Rough figures, taken from calculations and perturbed at random

At the approximate HSE06 level, Si on Hf's site next to W on Hf's site in monoclinic HfO2 [P21/c] (remark: some electrons of Si_Hf(-2) may be the host's own) shows an association energy for Si<sub>Hf</sub><sup>-2</sup> + W<sub>Hf</sub><sup>-1</sup> + e⁻ → (Si<sub>Hf</sub>-W<sub>Hf</sub>)<sup>-4</sup> (> 0 is attractive) of -0.6 eV.
At the approximate HSE06 level, the complex formed by Be substituting for Si and Mg substituting for Si in 4H-SiC [P6<sub>3</sub>mc] (remark: Be_Si–Mg_Si(-4) may not be converged) shows an association energy for Be<sub>Si</sub><sup>-2</sup> + Mg<sub>Si</sub><sup>-2</sup> → (Be<sub>Si</sub>-Mg<sub>Si</sub>)<sup>-4</sup> (> 0 is attractive) of -1.58 eV.
At the approximate HSE06 level, the complex formed by a substitutional Au dopant and a substitutional S dopant in diamond cubic Si shows an association energy for Au<sub>Si</sub><sup>-1</sup> + S<sub>Si</sub><sup>+1</sup> → (Au<sub>Si</sub>-S<sub>Si</sub>)<sup>0</sup> (> 0 is attractive) of 1.72 eV.
According to approximate HSE06, the complex formed by Mg substituting for Zr and H in an interstitial position in monoclinic ZrO<sub>2</sub> has an association energy for Mg<sub>Zr</sub><sup>-2</sup> + H<sub>i</sub><sup>+1</sup> → (Mg<sub>Zr</sub>-H<sub>i</sub>)<sup>-1</sup> (> 0 is attractive) of 0.87 eV.
According to approximate HSE06, the complex formed by C substituting for O and Li in an interstitial position in β-Ga<sub>2</sub>O<sub>3</sub> [C2/m] (remark: the host may rearrange around C_O–Li_i(+3); the host may rearrange around C_O(+2)) has an association energy for C<sub>O</sub><sup>+2</sup> + Li<sub>i</sub><sup>+1</sup> → (C<sub>O</sub>-Li<sub>i</sub>)<sup>+3</sup> (> 0 is attractive) of -0.93 eV.
At the approximate HSE06 level, the complex formed by P substituting for N and a missing Ga atom in wurtzite GaN [P6<sub>3</sub>mc] (remark: P_N–v_Ga can rearrange into a lower defect) shows a transition level ε(-3/-2) measured from the VBM of 3.45 eV.